Values estimated by a neural network for known or invented materials (not calculations).

Calculations on Ba0.5Ca0.5Hf0.25Sn0.75O3/NaTa0.5Sb0.5O3 on SrTiO3(001) with an ML model of a dielectric-dependent hybrid+SOC (remark: this method failed a lab check) yield a CBO (NaTa0.5Sb0.5O3 relative to Ba0.5Ca0.5Hf0.25Sn0.75O3) of -0.13 eV.
With an ML model of a dielectric-dependent hybrid+SOC, we obtain for the interface of β-In0.25Al0.75GaO3 with β-AlGaO3 on a (−201) β-Al1.25In0.25Ga0.5O3 substrate (remark: this method failed a lab check) a CBO (β-AlGaO3 relative to β-Al0.75In0.25GaO3) of 0.34 eV.
With an ML model of a dielectric-dependent hybrid+SOC, we obtain for the interface of β-Al1.25In0.5Ga0.25O3 with β-Ga0.5Al1.5O3 on a (010) β-Al0.5In0.5GaO3 substrate (remark: this method failed a lab check) a CBO (β-Al1.5Ga0.5O3 relative to β-Al1.25In0.5Ga0.25O3) of 0.88 eV.
With an ML model of a dielectric-dependent hybrid+SOC, we obtain for the interface of β-Al0.25In0.25Ga1.5O3 with β-Ga1.5Al0.5O3 on a (−201) β-Al0.25In0.25Ga1.5O3 substrate (remark: this method failed a lab check) a CBO (β-Al0.5Ga1.5O3 relative to β-Al0.25In0.25Ga1.5O3) of 0.18 eV.